ML estimates for known or invented materials (not calculations):

Crystal & Space group & Case & Theory & Remark & Result \\
\hline
amorphous Al47Zn38Si15 oxide & - & - & ML-r²SCAN+rVV10 & a learned potential made the glass & elastic modulus (E) 109 GPa \\
amorphous Ta73Si21Ba6 oxide & - & - & ML-r²SCAN with HSE06's shift & a learned potential made the glass; this method failed a lab check & predicted Tauc optical gap 4.8 eV \\
Sc$_3$NbN$_4$ & Pmm2 & - & ML-r²SCAN & - & predicted E$_{gap}$ 0.0 eV \\
Au(111) on Ta2C(0001) (anti-CdI2 structure) & - & - & ML-r²SCAN+rVV10 & this method failed a lab check & work of separation W$_{sep}$ 4.2 J/m² \\
amorphous Cu64Mo36 & - & - & ML-r²SCAN & a learned potential made the glass & ρ 9.4 g/cc \\
LaScIn & P4/nmm & - & ML-r²SCAN & - & predicted E$_{gap}$ 0.0 eV \\
film of Ru$_3$Pt on a-HfO$_2$ & - & - & ML-r²SCAN & a learned potential made the glass & unrelaxed work of adhesion 1.9 J/m² \\
Li$_5$Mn$_5$Fe$_3$Ge$_2$O$_{20}$ & C2/m & - & ML-r²SCAN+U+rVV10 & - & predicted E$_{gap}$ 0.7 eV \\
a-LaSeS (atomic ratio La:Se:S = 49:22:29) & - & - & ML-r²SCAN+rVV10 & a learned potential made the glass & ΔE$_{form}$ -2.0 eV per atom \\
Al0.125Ga0.875N/In0.1875Ga0.8125N on ZnO(0001) & - & - & ML-HSE06+SOC & this method failed a lab check & conduction band offset of In$_{0.1875}$Ga$_{0.8125}$N with respect to Al$_{0.125}$Ga$_{0.875}$N -0.6 eV \\
film of crystalline Ta$_3$HfC$_4$ on a-HfSiO$_4$ & - & - & ML-r²SCAN & a learned potential made the glass & unrelaxed work of adhesion 1.3 J/m² \\
LuTiO$_3$ & R-3 & Hf$_\text{Lu}$ & ML-r²SCAN with HSE06 band edges & further charges may be stable & (0/-) thermodynamic transition level above the valence band edge 2.5 eV \\